Estimated by a model fitted to DFT

{"compound": "Pbcn FeAl3Si2(100) on P3121 Te(10-10)", "method": "ML-r²SCAN+rVV10", "remark": "this method failed a lab check: work of separation", "work of separation [J/m²]": 0.82}
{"compound": "NaBr(110)/CsPbF₃(110)", "method": "ML-r²SCAN+rVV10", "work of separation [J/m²]": 0.37}
{"compound": "SrHg(100)/PaAs₂(001)", "method": "ML-r²SCAN+rVV10", "work of separation [J/m²]": 1.45}
{"compound": "P-6m2 ZrTe(10-10) on Cmcm CaAg(111)", "method": "ML-r²SCAN+rVV10", "work of separation [J/m²]": 1.12}